Formula; Space group; System; Functional; Formation energy [eV]
PuLiCsSe3; Cmcm; neutral vacant plutonium site, Pu-rich; ML-r²SCAN+rVV10; 7.65
Y2ZnS4; Pnma; neutral vacant sulfur site, S-rich; ML-r²SCAN+rVV10; 4.30
Cu3BaSiF; P1; neutral vacant silicon site, Si-rich; ML-DFT-r2SCAN; 1.72
Mg7Ba7SiTe14O51; P2_1/c; neutral vacant magnesium site, Mg-rich; ML-DFT-r2SCAN; 8.63
Au4Zn5TaLa4; Pnma; neutral vacant tantalum site, Ta-rich; ML-r²SCAN+rVV10; 0.84
Al4Ag2La; Cmmm; neutral vacant lanthanum site, La-rich; ML-DFT-r2SCAN; 3.82
TeO2 (tellurium dioxide); P3_121; neutral vacant oxygen site, O-rich; ML-DFT-r2SCAN; 2.54
Lu2CuZrO6; P21/c; neutral O vacancy, O-rich; ML-r²SCAN+U; 3.83
ScGeTe4; Cmc21; neutral Te vacancy, Te-rich; ML-DFT-r2SCAN; 0.49
LaRh2Ge2; I4/mmm; neutral Ge vacancy, Ge-rich; ML-DFT-r2SCAN; 2.68
RhAsTe; P2_1; neutral vacant arsenic site, As-rich; ML-r²SCAN+rVV10; 2.75
GaPd7; Fm-3m; neutral vacant gallium site, Ga-rich; ML-DFT-r2SCAN; 2.84
Mg2Zr3O8; P63mc; neutral O vacancy, O-rich; ML-DFT-r2SCAN; 6.62
AlScSe3; Pnma; neutral vacant aluminum site, Al-rich; ML-DFT-r2SCAN; 4.73
AgYSeS; R-3m; neutral vacant sulfur site, S-rich; ML-r²SCAN+rVV10; 3.30
SrThNb2O8; I-4; neutral O vacancy, O-rich; ML-DFT-r2SCAN; 6.24
SrMnC2O6; P6_3/m; neutral vacant oxygen site, O-rich; ML-r²SCAN+U; 4.68
NiIn3O(PO4)3; P21/m; neutral P vacancy, P-rich; ML-r²SCAN+U; 12.77
PbLaCuSe3; Pnma; neutral Cu vacancy, Cu-rich; ML-DFT-r2SCAN; 0.58
TeIrO4; Cmmm; neutral vacant iridium site, Ir-rich; ML-DFT-r2SCAN; 1.37
TiPr4Ge3O14; R-3m; neutral vacant oxygen site, O-rich; ML-DFT-r2SCAN; 5.18
Cd4TeS3; R3m; neutral S vacancy, S-rich; ML-r²SCAN+rVV10; 2.92
NiBaC2; P4/mmm; neutral vacant barium site, Ba-rich; ML-DFT-r2SCAN; 2.47
GaIn2Cu3Se6; C2; neutral vacant copper site, Cu-rich; ML-DFT-r2SCAN; 0.22
Na3MnTi2Se6; P-1; neutral Se vacancy, Se-rich; ML-DFT-r2SCAN; 3.14
KBa3Mn6O19; R3; neutral O vacancy, O-rich; ML-DFT-r2SCAN; -0.06
Mg3Y5; C2/m; neutral vacant magnesium site, Mg-rich; ML-DFT-r2SCAN; 1.35
Bi2BaO4; C2/m; neutral vacant oxygen site, O-rich; ML-r²SCAN+rVV10; 3.52
V4Ca4Na5O17; I-4; neutral vacant oxygen site, O-rich; ML-r²SCAN+rVV10; 0.15
Na5B2P3O13; P2_1; neutral vacant oxygen site, O-rich; ML-DFT-r2SCAN; 4.48
C20H32CdN4O6S2; P-1; neutral H vacancy, H-rich; ML-r²SCAN+rVV10; 1.55
YNaTe2; Cmce; neutral vacant tellurium site, Te-rich; ML-r²SCAN+rVV10; 4.13